| Compound | Space group | Functional | Shear modulus [GPa] |
|---|---|---|---|
| C8H5Mn2YO8 | P-1 | ML-r2SCAN+rVV10 | 16.2 |
| Cr2AuIr | P4/mmm, No. 123 | ML-r2SCAN | 95 |
| Na3Cd2ClF6 | I4/mmm, No. 139 | ML-r2SCAN | 22.6 |
| GdRuSi3 | I4mm, No. 107 | ML-r2SCAN | 63 |
| CoGeCu4 | P-3m1, No. 164 | ML-PBEsol | 54 |
| Ca13Ir2 | I-4m2, No. 119 | ML-r2SCAN | 11.7 |
| Na2ZnPbSn4 | Cc | ML-r2SCAN | 21.0 |
| KBi3 | Pm-3m, No. 221 | ML-r2SCAN+rVV10 | 13.3 |